the GaN(000-1)–V2B3 interface was studied in ML-r²SCAN, where its interfacial energy per unit area (γ_int) equals 2.25 J m-2.

the ZnTe(110)–V2C interface was studied in ML-r²SCAN, where its interfacial energy per unit area (γ_int) equals 1.66 J m-2.

Within ML-r²SCAN, Sc3RuC4 on CdZnTe2(001) is found to have an interfacial energy per unit area (γ_int) of -0.26 J m-2.

the GaN(0001)–ZrCr2 interface was studied in ML-r²SCAN, where its interfacial energy per unit area (γ_int) equals -0.66 J m-2.

Within ML-r²SCAN, the Si(111)–Pd interface is found to have an interfacial energy per unit area (γ_int) of -4.21 J m-2.

Within ML-r²SCAN, the 4H-SiC(000-1)–AuIn2 interface is found to have an interfacial energy per unit area (γ_int) of 1.90 J m-2.

the H-terminated diamond(100)–NbIr3 interface was studied in ML-r²SCAN, where its interfacial energy per unit area (γ_int) equals 3.10 J m-2.

Within ML-r²SCAN, the GaN(0001)–LaSi2 interface is found to have an interfacial energy per unit area (γ_int) of 0.67 J m-2.

the BAs(001)–PtSi interface was studied in ML-r²SCAN, where its interfacial energy per unit area (γ_int) equals 0.74 J m-2.

Within ML-r²SCAN, the AlN(10-10)–TaIr3 interface is found to have an interfacial energy per unit area (γ_int) of 2.91 J m-2.

Within ML-r²SCAN, the 6H-SiC(000-1)–Ti4P3 interface is found to have an interfacial energy per unit area (γ_int) of 2.03 J m-2.

the BAs(001)–ScGa interface was studied in ML-r²SCAN, where its interfacial energy per unit area (γ_int) equals -0.06 J m-2.

Cr3Ge on ZnS(110) was studied in ML-r²SCAN, where its interfacial energy per unit area (γ_int) equals 1.73 J m-2.

the O-terminated diamond(111)–Pt2Sn3 interface was studied in ML-r²SCAN, where its interfacial energy per unit area (γ_int) equals -2.02 J m-2.

PdBi2 on Si(001), with segregated S was studied in ML-r²SCAN, where its interfacial energy per unit area (γ_int) equals 0.45 J m-2.

the α-Ga2O3(0001)–Rh2Si interface was studied in ML-r²SCAN, where its interfacial energy per unit area (γ_int) equals 1.37 J m-2.

the BAs(110)–RuB2 interface was studied in ML-r²SCAN, where its interfacial energy per unit area (γ_int) equals 1.82 J m-2.

Within ML-r²SCAN, Re3B on GaP(110) is found to have an interfacial energy per unit area (γ_int) of 1.66 J m-2.

Within ML-r²SCAN, the Si(110)–ScRh3 interface is found to have an interfacial energy per unit area (γ_int) of -1.82 J m-2.

the diamond(111)–Re3B interface was studied in ML-r²SCAN, where its interfacial energy per unit area (γ_int) equals 3.97 J m-2.

the AlGaN2(0001)–PdGe interface was studied in ML-r²SCAN, where its interfacial energy per unit area (γ_int) equals 1.54 J m-2.

Within ML-r²SCAN, the AlN(000-1)–ScNi2Ga interface is found to have an interfacial energy per unit area (γ_int) of 1.27 J m-2.

Within ML-r²SCAN, the Ge(100)–NiAs interface is found to have an interfacial energy per unit area (γ_int) of 0.84 J m-2.

Within ML-r²SCAN, the c-BN(110)–Fe interface is found to have an interfacial energy per unit area (γ_int) of 5.07 J m-2.